amorphous SiSrZrAlOxNy (Si:Sr:Zr:Al = 46:27:20:7, O:N = 70:30)
functional: ML-r2SCAN+rVV10
remark: a learned potential made the glass
ΔE_form: -2.7 eV per atom

CaTi₃ReRu₂AlBi in I4̄m2
functional: ML-r²SCAN
compression modulus: 109 GPa

Ni₃Ga₂Ge in P2₁2₁2₁
functional: ML-r²SCAN
plasma frequency: 3.6 eV

Li₁₆H₁₄F₆N₄O₆S₂Te₂ in P1̄
functional: ML-r2SCAN+rVV10
ΔHf: -1.6 eV per atom

monolayer antimonene on AuAl2(111)
functional: ML-r2SCAN+rVV10
rigid work of separation: 0.9 J/m2

Fm-3m SrCl2(111) on P-3m1 CaMg2As2(0001)
functional: ML-r2SCAN+rVV10 with HSE06 band edges
Ev(SrCl₂) - Ev(CaMg₂As₂): -4.5 eV

Sc₃MgAlO₇ in P6₃, O diffusion via vacancies, ion charge: -2, path: the easiest
functional: ML-r2SCAN on a learned potential's paths
activation energy for migration: 0.8 eV

In₃AsH₈ in Pc
functional: ML-HSE06
predicted band gap: 2.7 eV

amorphous Ti24Ga18S58
functional: ML-r2SCAN with HSE06's shift
remark: a learned potential made the glass; this method failed a lab check
predicted Eg (Tauc): 2.0 eV

PdSi(101) grown on Au(111), coincidence cell 3
functional: ML-r2SCAN+rVV10
remark: this method failed a lab check
W_sep: 2.4 J/m2

ScRu3 in R-3m
functional: ML-r²SCAN
plasma frequency: 4.0 eV

W(110) on C(110) (diamond structure)
functional: ML-r2SCAN+rVV10
remark: this method failed a lab check
W_sep: 5.7 J/m2